Estimates for ideal, clean interfaces

Within ML-r²SCAN+rVV10, Lu(0001) (P6_3/mmc) deposited on Co2AlSi2(0001) (P-3m1) is found to have an ideal work of separation (W_sep) of 3.73 J/m².
Within ML-r²SCAN+rVV10, ZnSnSb2(110) (I-42d) deposited on CsCuO(110) (Cmcm) is found to have an ideal work of separation (W_sep) of 0.38 J/m².
Within ML-r²SCAN+rVV10, CoSi2(110) (Fm-3m) deposited on C(0001) (P6_3/mmc) is found to have an ideal work of separation (W_sep) of 0.36 J/m².
Within ML-r²SCAN+rVV10, ThRh3(110) (Pm-3m) deposited on CuGaTe2(110) (I-42d) (remark: this method failed a lab check: work of separation) is found to have an ideal work of separation (W_sep) of 2.68 J/m².
NdCd(111) (Pm-3m) deposited on V(110) (Im-3m) was studied in ML-r²SCAN+rVV10, where its ideal work of separation (W_sep) equals 2.93 J/m².
R-3m Bi4Se3(0001) on I4/mmm Sr2ZnN2(001) was studied in ML-r²SCAN+rVV10 (remark: this method failed a lab check: work of separation), where its ideal work of separation (W_sep) equals 0.65 J/m².
CuS(0001) (P6_3/mmc) deposited on LaSn3(100) (Pm-3m) was studied in ML-r²SCAN+rVV10, where its ideal work of separation (W_sep) equals 2.01 J/m².
TbPO4(100) (I4_1/amd) deposited on Te(10-10) (P3_121) was studied in ML-r²SCAN+rVV10, where its ideal work of separation (W_sep) equals 0.31 J/m².
NbP(001) (I4_1md) deposited on VN(100) (Fm-3m) was studied in ML-r²SCAN+rVV10, where its ideal work of separation (W_sep) equals 3.21 J/m².
Within ML-r²SCAN+rVV10, YGe3(010) (Cmcm) deposited on SrCN2(01-12) (R-3m) (remark: this method failed a lab check: work of separation) is found to have an ideal work of separation (W_sep) of 1.19 J/m².
Within ML-r²SCAN+rVV10, TaRu(111) (P4/mmm) deposited on NiAl(110) (Pm-3m) is found to have an ideal work of separation (W_sep) of 4.17 J/m².
Within ML-r²SCAN+rVV10, TaGe2(10-11) (P6_222) deposited on TiSi2(001) (Fddd) is found to have an ideal work of separation (W_sep) of 2.69 J/m².
Pd2B(101) (Pnnm) deposited on Ca3VN3(010) (Cmcm) was studied in ML-r²SCAN+rVV10 (remark: this method failed a lab check: work of separation), where its ideal work of separation (W_sep) equals 1.79 J/m².
Within ML-r²SCAN+rVV10, Ar(110) (Fm-3m) deposited on RbTmO2(10-14) (R-3m) is found to have an ideal work of separation (W_sep) of 0.13 J/m².
Zr2Ni(101) (I4/mcm) deposited on Nb4O5(101) (P4_2/nmc) was studied in ML-r²SCAN+rVV10, where its ideal work of separation (W_sep) equals 3.74 J/m².
Within ML-r²SCAN+rVV10, R-3m Pt3Te4(0001) on R-3m TlErS2(0001) (remark: this method failed a lab check: work of separation) is found to have an ideal work of separation (W_sep) of 0.29 J/m².